Crystal, Symmetry, Case, Theory, Remark, Result
monoclinic Sb₂S₃, No. 12, "As substituting for Sb, under the most favorable growth conditions for the defect", ML-r²SCAN+rVV10 with HSE06 band edges, further charges may be stable, E_form (EF at midgap) 0.11 eV
BaTiO3, P4mm, Lu on Ti's site, "an ML model of the study of a defect (r²SCAN, against HSE06's band edges, with one trapped carrier's self-interaction removed)", further charges may be stable, "defect formation energy E_f (EF at midgap, most favorable chemical potentials) 0.05 eV"
cubic Ba₂YSbO₆, No. 225, Te interstitial, "an ML model of the study of a defect (r²SCAN, against HSE06's band edges)", further charges may be stable, "defect formation energy E_f (EF at midgap, most favorable chemical potentials) 7.05 eV"
tetragonal GaBN₂, No. 122, "Ga antisite on the B site, under the most favorable growth conditions for the defect", ML-r²SCAN with HSE06 band edges, further charges may be stable, E_form (EF at midgap) 1.15 eV